Surrogate-model predictions

1. gallium arsenide, La_{Ga}–Ni_{i} center: surrogate HSE06 hybrid DFT (remark: shallow levels aren't counted) (+/0) thermodynamic transition level above the valence band edge 0.23 eV
2. HfO2 [Pca21], W on Hf's site next to interstitial H: ML-predicted HSE06 hybrid DFT binding energy for W_{Hf}⁻ + H_{i}⁻ -> (W_{Hf}–H_{i})²⁻ (positive means attraction) 0.25 eV
3. 3C-SiC [F-43m], B on Si's site next to Be on Si's site: ML-predicted HSE06 hybrid DFT binding energy for B_{Si}⁻ + Be_{Si}⁰ -> (B_{Si}–Be_{Si})⁻ (positive means attraction) 0.54 eV
4. α-quartz silica [P3_221], Fe hopping between interstitial positions, q=0: ML-predicted r2SCAN meta-GGA migration barrier 0.38 eV
5. magnesium oxide, Sc_{Mg}–Ni_{i} center: surrogate HSE06 hybrid DFT binding energy for Sc_{Mg}⁰ + Ni_{i}⁰ -> (Sc_{Mg}–Ni_{i})⁰ (positive means attraction) 0.47 eV
6. gallium nitride, Mo_{Ga}–P_{N} center: ML-estimated HSE06 hybrid DFT binding energy for Fermi level at the conduction band minimum (positive means attraction) 0.45 eV
7. cuprous oxide [Pn-3m], C_{Cu}–Na_{i} center: ML-HSE06 hybrid DFT binding energy for C_{Cu}⁻ + Na_{i}⁺ -> (C_{Cu}–Na_{i})⁰ (positive means attraction) 1.43 eV
8. zircon-type ZrSiO4 [I4_1/amd], Re hopping between interstitial positions, q=+3: estimated r2SCAN meta-GGA migration barrier 1.3 eV
9. alpha-quartz germanium dioxide [P3_121], Te_{O}–H_{i} center: ML-estimated HSE06 hybrid DFT binding energy for Fermi level at the host's own trapped hole's level (positive means attraction) -0.94 eV
10. alpha-tin monoxide [P4/nmm], Nb_{Sn}–Si_{Sn} center: surrogate HSE06 hybrid DFT binding energy for Fermi level in the middle of the gap (positive means attraction) 0.06 eV
11. aluminum nitride, Hf_{Al}–Al_{i} center: ML-estimated HSE06 hybrid DFT binding energy for Hf_{Al}⁻ + Al_{i}⁻ -> (Hf_{Al}–Al_{i})²⁻ (positive means attraction) 1.93 eV
12. diamond cubic Si [Fd-3m], interstitial Be next to interstitial F: ML-predicted HSE06 hybrid DFT binding energy for Fermi level at the valence band maximum (positive means attraction) 0.14 eV
13. α-alumina [R-3c], W_{Al}–Be_{i} center: ML-estimated HSE06 hybrid DFT binding energy for neutral defects (positive means attraction) 1.78 eV
14. bixbyite In2O3 [Ia-3], Re on In's site next to interstitial O: ML-estimated HSE06 hybrid DFT (remark: shallow levels aren't counted) (2+/+) thermodynamic transition level above the valence band edge 1.78 eV
15. indium phosphide, Ca_{In}–S_{P} center: ML-predicted HSE06 hybrid DFT binding energy for Fermi level at the conduction band minimum (positive means attraction) 0.64 eV
16. monoclinic gallium oxide, S_{O}–O_{i} center: surrogate HSE06 hybrid DFT binding energy for Fermi level at the host's own trapped hole's level (positive means attraction) 1.26 eV
17. wurtzite beryllium oxide [P6_3mc], Y_{Be}–N_{i} center: ML-predicted HSE06 hybrid DFT binding energy for Y_{Be}⁺ + N_{i}³⁻ -> (Y_{Be}–N_{i})²⁻ (positive means attraction) 3.41 eV
18. monoclinic zirconia, F_{O}–Mn_{i} center: surrogate HSE06 hybrid DFT binding energy for F_{O}⁰ + Mn_{i}⁻ -> (F_{O}–Mn_{i})⁻ (positive means attraction) 0.3 eV
19. ordered zinc-blende In0.5Ga0.5As [P-4m2], Li hopping between interstitial positions, q=+1: surrogate r2SCAN meta-GGA migration barrier 0.47 eV
20. β-silicon nitride [P6_3/m], O hopping between interstitial positions, q=+2: estimated r2SCAN meta-GGA migration barrier 1.34 eV
21. rutile SnO2 [P42/mnm], Be on Sn's site next to C on O's site: surrogate HSE06 hybrid DFT binding energy for Be_{Sn}²⁻ + C_{O}⁴⁺ -> (Be_{Sn}–C_{O})²⁺ (positive means attraction) 5.18 eV
22. diamond (carbon), Cl_{C}–Cr_{i} center: ML-estimated HSE06 hybrid DFT (remark: shallow levels aren't counted) (2+/+) thermodynamic transition level above the valence band edge 1.54 eV
23. cubic scandium oxide [Ia-3], Cl_{O}–K_{i} center: ML-predicted HSE06 hybrid DFT (remark: shallow levels aren't counted) (4+/2+) thermodynamic transition level above the valence band edge 0.11 eV
24. rutile titanium dioxide [P4_2/mnm], Ta hopping between interstitial positions, q=+3: surrogate HSE06 hybrid DFT migration barrier 1.88 eV
25. InGaZnO4 [P2/m], N on O's site next to Zn on Ga's site, an ordered alloy: ML-predicted HSE06 hybrid DFT binding energy for N_{O}⁴⁺ + Zn_{Ga}⁻ -> (N_{O}–Zn_{Ga})³⁺ (positive means attraction) 2.24 eV
26. HfSiO4 [I41/amd], vanadium migration by the interstitial mechanism, zircon-type, charge +3: surrogate r2SCAN meta-GGA migration barrier 0.81 eV
27. A-lanthanum oxide, B_{La}–C_{La} center: ML-HSE06 hybrid DFT (remark: shallow levels aren't counted) (3+/2+) thermodynamic transition level above the valence band edge 0.68 eV
28. Y2O3 [Ia-3], vanadium migration by the interstitial mechanism, bixbyite, charge +3: estimated r2SCAN meta-GGA migration barrier 2 eV
29. zinc oxide, Sn_{Zn}–Te_{O} center: surrogate HSE06 hybrid DFT (remark: shallow levels aren't counted) (+/0) thermodynamic transition level above the valence band edge 2.45 eV
30. 2H-tungsten diselenide, Ba_{W}–Mg_{W} center: estimated HSE06 hybrid DFT binding energy for neutral defects (positive means attraction) 2.2 eV
31. germanium, Si_{Ge}–K_{i} center: ML-HSE06 hybrid DFT binding energy for Fermi level at the conduction band minimum (positive means attraction) 0.03 eV
32. ordered Hf0.5Zr0.5O2 [Pc], Mg_{Zr}–V_{Hf} center, ordered alloy: surrogate HSE06 hybrid DFT binding energy for neutral defects (positive means attraction) 1.5 eV